Estimates, from a fitted model

# ML-estimated second-order elastic constant C44 [GPa]; ML-estimated volume per atom V₀ [Å³]
Mg₂.₄₃Ni₀.₃₂₉Zn₀.₁₄₁Sr₀.₁₂Al₁.₉₈Si₃O₁₂ is 98 9.56
Cu15Si4-type Li₁₅Ge₄ is 25.0 16.01
ZnMo₀.₀₂Pt₂.₉₈ (No. 221) is 106 14.66
CaP is 35.7 24.3
TbAl₉Fe₄Zn₆ is 66 14.96
Cr₀.₁₃V₀.₈₇ is 36.4 13.49
As₀.₂P₁.₈O₃ is 11.2 15.11
Cs2SrCr2O8 is 14.2 17.76
Eu₂Mo₂S₇ is 26.6 21.6
EuTi₀.₉₇Nb₀.₀₃O₃ is 109 11.98
Li6Yb2Mg3Ge3O15 is 63 10.98
RbCl₀.₆₅Br₀.₃₅ is 4.88 37.4
Tb₀.₉₃Cr₂.₀₇ is 30.0 17.81
LiAl₂CeSe₂S₃ is 26.3 22.4
Sc₃Pt is 21.1 20.9
SrMg3Ti is 21.5 27.0
Pd₀.₇₉Au₀.₂₁Te₂ is 21.1 24.5
Gd₀.₃₉La₀.₆₁ is 17.5 35.4
Y₀.₈Sb₀.₂Cl₃ is 8.9 29.2
Pd0.59Ir0.41 is 133 14.34
Ti₄Cu is 65 16.24
Sb₃.₄Te₃.₆Mo₃ is 63 23.4
Ag₂Br₅KMn is 6.0 29.5
Ti(CrO4)2 (P213) is 27.2 14.42